Estimates for ideal, clean interfaces

Compound	Theory	Remark	Ideal work of separation [J/m^2]
Sr(001) on O-ended PtCoO2(0001) (delafossite structure)	ML-predicted r²SCAN+rVV10	this method has passed no lab check, and failed one on pairs that react	4.38
BaNbO3(100) covered by NbO(100)	ML-predicted r²SCAN+rVV10	-	4.43
TlF(100) covered by Au(111)	ML-predicted r²SCAN+rVV10	this method failed a lab check: work of separation	0.6
MgAu(110) covered by Y4C5(110)	ML-predicted r²SCAN+rVV10	-	1.61
P63/mmc Ta2AlC(0001) on P63/mmc SrAgP(10-10)	ML-predicted r²SCAN+rVV10	this method failed a lab check: work of separation	2.51
SrCuAs(10-10) covered by LaOCl(001)	ML-predicted r²SCAN+rVV10	-	0.7
TiAl(101) on Ti-ended TiB2(0001) (aluminium diboride structure)	ML-predicted r²SCAN+rVV10	this method has passed no lab check, and failed one on pairs that react	4.25
FeAs2(101) covered by YB6(110)	ML-predicted r²SCAN+rVV10	this method failed a lab check: work of separation	2.17
KN3(001) covered by Pt(100)	ML-predicted r²SCAN+rVV10	this method failed a lab check: work of separation	1.09
Al(110) covered by Ta5Si3(110)	ML-predicted r²SCAN+rVV10	-	3.55
Mo(110) covered by hexagonal Co(0001)	ML-predicted r²SCAN+rVV10	-	5.13
I4/mcm CuAl2(101) on Fm-3m RbF(100)	ML-predicted r²SCAN+rVV10	this method failed a lab check: work of separation	0.55
NaErS2(0001) covered by Sn(101)	ML-predicted r²SCAN+rVV10	this method failed a lab check: work of separation	0.46
La2O2Te(103) covered by Ni2Si(001)	ML-predicted r²SCAN+rVV10	this method failed a lab check: work of separation	1.39
ferroelectric orthorhombic HfO2(100) covered by TmTl(100)	ML-predicted r²SCAN+rVV10	this method failed a lab check: work of separation	2.87
Si2N2O(010) covered by SnSe2(0001)	ML-predicted r²SCAN+rVV10	-	0.37
AgGaS2(101) covered by Ir2Si(001)	ML-predicted r²SCAN+rVV10	this method failed a lab check: work of separation	1.79
Ni2Si(001) covered by HfB2(11-20)	ML-predicted r²SCAN+rVV10	-	4.15
Ti5Al2C3(0001) covered by Co2MnSn(111)	ML-predicted r²SCAN+rVV10	-	4.94
MoP(10-10) covered by bcc W(110)	ML-predicted r²SCAN+rVV10	-	4.67
cubic CuI(110) covered by hexagonal C(0001)	ML-predicted r²SCAN+rVV10	this method failed a lab check: work of separation	0.24
HfGe2(010) covered by HoTl(111)	ML-predicted r²SCAN+rVV10	-	2.32
Ni3Sn4(001) covered by MoB(001)	ML-predicted r²SCAN+rVV10	-	2.75
K2S(111) covered by NbSe2(0001)	ML-predicted r²SCAN+rVV10	this method failed a lab check: work of separation	0.34
cubic CdS(100) covered by RbF(100)	ML-predicted r²SCAN+rVV10	-	0.53
Cu2HgSiSe4(010) covered by Ir2P(111)	ML-predicted r²SCAN+rVV10	this method failed a lab check: work of separation	1.58
Si(100) covered by Y2C3(100)	ML-predicted r²SCAN+rVV10	this method failed a lab check: work of separation	2.45
Ta(110)/LaInO3(100) (orthorhombic perovskite type) interface	ML-predicted r²SCAN+rVV10	this method failed a lab check: a work of adhesion's change between two substrates	3.19
CuAlS2(101) covered by NbAs(101)	ML-predicted r²SCAN+rVV10	this method failed a lab check: work of separation	1.68
CaHI(001) covered by Zr3Te(100)	ML-predicted r²SCAN+rVV10	this method failed a lab check: work of separation	0.51
NaCl(100) covered by KN3(001)	ML-predicted r²SCAN+rVV10	-	0.27
Al(001)/Ga-terminated Ti2GaC(0001) (211 MAX type) interface	ML-predicted r²SCAN+rVV10	this method has passed no lab check, and failed one on pairs that react	2.2